According to an ML model of a dielectric-dependent hybrid + SOC, the Ba$_{0.5}$Sr$_{0.5}$Hf$_{0.5}$Sn$_{0.5}$O$_{3}$–SrZrO$_{3}$ heterointerface, coherently strained to (001)-oriented KTaO$_{3}$ (remark: this method failed a lab check) has an electron barrier from the first layer into the second of -0.8 eV.